Predictions of a model fitted to DFT for possibly hypothetical materials (not calculations)

We ran ML-r²SCAN on K₂SeF₆ in P3̄m1, No. 164 and found that its predicted band gap is 4.41 eV. We ran ML-r²SCAN on AlBiAg₂O₄ in Pmn2₁, No. 31 (remark: without LO-TO splitting) and found that its ω_max(Γ) is 768 cm-1. We ran ML-r2SCAN+U on Mg2V4O9 in P-1 and found that its effective mass of electrons is 5.8 m₀. We ran ML-DD-RSH-CAM on the V_Mn defect in Sc₂Mn₆S₉ in P3̄1m, No. 162 (remark: further charges may be stable) and found that its (0/-) thermodynamic transition level above the valence band edge is 0.50 eV.